Machine-learning estimates for materials that may not exist (not simulated directly).

Q: What does ML-HSE06 give for a nitrogen vacancy in BaLaNO (space group Pca2<sub>1</sub>, No. 29) (remark: further charges may be stable)?
A: The acceptor ionization energy (1-/0) is 2.52 eV.

Task: estimate the ML-r2SCAN result for B<sub>4</sub>Nb<sub>3</sub>V<sub>3</sub> (space group Amm2, No. 38).
Answer: resistivity ρ at 300 K 14.6 micro-ohm cm

Q: What does ML-r²SCAN+rVV10 with HSE06 band edges give for the Ni<sub>2</sub>Si (101) [Pnma]/SiO<sub>2</sub> (001) [P4<sub>3</sub>2<sub>1</sub>2] contact (remark: this method failed a lab check)?
A: The Schottky barrier height for electrons is 3.77 eV.

Q: What does ML-r²SCAN+rVV10 give for Al<sub>3</sub>Sc (111) on top of orthorhombic perovskite-structured LaInO<sub>3</sub> (001) (remark: this method failed a lab check)?
A: The interfacial work of separation is 2.03 J/m2.

Q: What does ML-r2SCAN give for SrSiF6·2H2O (space group P21/c)?
A: The valence-band hole effective mass is 21.9 m_e.

Q: What does ML-r2SCAN give for the (1 0 2) facet of GaLiN<sub>3</sub>Ta (space group P2<sub>1</sub>, No. 4)?
A: The specific surface energy is 1.50 J/m2.

Task: estimate the ML-r2SCAN result for the (10-11) facet of Hf<sub>3</sub>Pd (space group P6<sub>3</sub>/mmc, No. 194).
Answer: work function 3.79 eV

Task: estimate the ML-r²SCAN+rVV10 result for KGaGeAs2 (space group R3m).
Answer: estimated VBM–CBM gap 0.45 eV